Properties predicted by machine learning for known or invented materials (not first-principles results)

At the ML-DFT (r2SCAN) level, AlLaO in P4/nmm, No. 129 shows a resistivity times mean free path along worst axis of 81 ×10⁻¹⁶ Ω m².
At the ML-DFT (r2SCAN) level, CoNb10Si6 in P-31m, No. 162 shows a daylight through a 10 nm film of 20.3 %.